According to ML-r2SCAN shifted to the HSE06 gap, tetragonal Co1 K5 O2 Te1 (P4/mmm) has a refractive index at 589 nm (along c) of 1.95.

According to ML-r2SCAN+rVV10 shifted to the HSE06 gap, Cs2LiAgSe2 (Ibam) has a refractive index at 589 nm (along c) of 2.39.

According to ML-r2SCAN shifted to the HSE06 gap, trigonal Bi1 Ga1 Mo1 O6 (P-31c) has a refractive index at 589 nm (along c) of 2.79.

According to ML-r2SCAN+rVV10 shifted to the HSE06 gap, tetragonal Ca1 Cl2 I2 Rb2 (I4/mmm) has a refractive index at 589 nm (along c) of 1.78.

According to ML-r2SCAN+U shifted to the HSE06 gap, La2Bi6Ir3WO20 (P-1) has a refractive index at 589 nm (along c) of 2.58.

At the ML-r2SCAN+U+rVV10 shifted to the HSE06 gap level, trigonal F6 Fe3 Mn1 O2 (P-3m1) shows a refractive index at 589 nm (along c) of 1.81.

At the ML-r2SCAN shifted to the HSE06 gap level, In5Hg2P3Se4S4 (P-1) shows a refractive index at 589 nm (along c) of 3.42.

At the ML-r2SCAN shifted to the HSE06 gap level, orthorhombic Ag1 Nb4 O13 V1 (Cmcm) shows a refractive index at 589 nm (along c) of 2.36.

According to ML-r2SCAN+rVV10 shifted to the HSE06 gap, K2LiAgSe2 (R-3) has a refractive index at 589 nm (along c) of 2.28.

At the ML-r2SCAN+U shifted to the HSE06 gap level, triclinic Co1 Fe2 Ni2 O13 Rb9 (P-1) shows a refractive index at 589 nm (along c) of 2.03.

At the ML-r2SCAN shifted to the HSE06 gap level, rhombohedral Cs1 Fr1 Ga2 H8 (R-3) shows a refractive index at 589 nm (along c) of 1.67.

According to ML-r2SCAN+rVV10 shifted to the HSE06 gap, trigonal Hg1 Te1 Tl2 (P-3) has a refractive index at 589 nm (along c) of 5.21.

At the ML-r2SCAN+rVV10 shifted to the HSE06 gap level, RbGd2Ag3S5 (Cmcm) shows a refractive index at 589 nm (along c) of 2.73.

According to ML-r2SCAN+U+rVV10 shifted to the HSE06 gap, trigonal Ba1 Ca1 Cl12 Li2 Tl2 (P-3m1) has a refractive index at 589 nm (along c) of 1.85.

At the ML-r2SCAN shifted to the HSE06 gap level, trigonal Bi1 Hg3 O11 Sb1 Sc2 (P-31c) shows a refractive index at 589 nm (along c) of 2.31.

According to ML-r2SCAN+rVV10 shifted to the HSE06 gap, rhombohedral Hg1 K2 Na2 Sb2 (R-3m) has a refractive index at 589 nm (along c) of 4.43.